At the ML-r²SCAN level, ZnSiNi8Ge3 [Cmcm, orthorhombic] shows a bulk resistivity at room temperature of 26.0 μΩ-cm.
According to ML-r²SCAN, Fe4AsB4 [P-4m2] has an estimated band-gap energy of 0.00 eV.
At the ML-r2SCAN+rVV10 level, amorphous Al92O8 (2.423 g/cc) (remark: a learned potential made the glass) shows a modulus of elasticity of 108 GPa.
According to ML-r²SCAN, amorphous Si51Ti40Mg9 oxide (remark: a learned potential made the glass) has an estimated Eg (with band tails) of 3.09 eV.
At the ML-r2SCAN+rVV10 level, amorphous Hf9Si14Se68Te9 (remark: a learned potential made the glass) shows a modulus of elasticity of 16.0 GPa.
At the ML-r2SCAN+rVV10 level, the (111) surface of Y8GaFeN10 [Cmcm] shows an ionization potential (IP) of 3.47 eV.
At the ML-HSE level, the point defect Ge_O in scandium oxide (Sc2O3) [Ia-3, cubic] (remark: further charges may be stable) shows a transition level ε(0/1+) measured from the VBM of 3.47 eV.
According to ML-r²SCAN, the neutral point defect v_O in Ag3Ga2Al10NdO24 [P-1, triclinic] (oxygen-rich environment) has a formation energy of 1.68 eV.